Sc<sub>2</sub>TaPd<sub>9</sub> in P4/mmm, No. 123 was studied in ML-r²SCAN, where its B<sub>0</sub> equals 180 GPa.
Th2Sc3US9 in Pm was studied in ML-r²SCAN, where its bulk resistivity at room temperature equals 127 micro-ohm cm.
Within ML-r²SCAN, Pt3Mg on amorphous SiO2 (remark: a learned potential made the glass) is found to have an unrelaxed work of separation of 1.05 J/m^2.
La<sub>3</sub>SiTe<sub>2</sub> in C2/c, No. 15 was studied in ML-r²SCAN, where its Drude plasma energy ħΩ_p equals 3.02 eV.
Bismuth-site tin (Sn<sub>Bi</sub>) in BiInSe<sub>3</sub> in R3m, No. 160 (growth conditions most conducive to defect formation) was studied in ML-r²SCAN+rVV10 with HSE06 band edges (remark: further charges may be stable), where its midgap formation energy equals 0.14 eV.
the Si<sub>0.4375</sub>Ge<sub>0.4375</sub>Sn<sub>0.125</sub>–germanium heterointerface on a (001) Si<sub>0.25</sub>Ge<sub>0.75</sub> substrate was studied in ML-HSE06+SOC (remark: this method failed a lab check), where its barrier height for electrons going from Si<sub>0.4375</sub>Ge<sub>0.4375</sub>Sn<sub>0.125</sub> to Ge equals 0.12 eV.
the Pd<sub>7</sub>In<sub>3</sub> (100) surface in C2/m, No. 12 was studied in ML-r²SCAN, where its work function equals 4.41 eV.
Within ML-r²SCAN, the MgBePN<sub>3</sub> (010) surface in C2/m, No. 12 is found to have an IP of 5.13 eV.
Within ML-r²SCAN, CaBi<sub>2</sub> on a silicon(001) substrate is found to have a γ<sub>int</sub> of 0.41 J/m^2.
Within ML-r²SCAN+rVV10 with HSE06 band edges, Pnma Cr3C2(001) on F-43m ScPtSb(110), fit 2 (remark: this method failed a lab check) is found to have a Schottky barrier Φ<sub>n</sub> of 0.74 eV.
Ta<sub>4</sub>CN<sub>3</sub> in P-6m2, No. 187 was studied in ML-r²SCAN, where its formation energy from the elements equals -1.10 eV/atom.
RbVF<sub>6</sub> in P1, No. 1 was studied in ML-r²SCAN+rVV10, where its predicted band gap equals 3.42 eV.